Surrogate-model predictions

Within ML-estimated r2SCAN+rVV10, Nb<sub>3</sub>Au(100) [Pm-3n] grown on SrO(100) [Fm-3m] (remark: this method failed a lab check: work of separation) is found to have a work of separation of 1.9 J/m².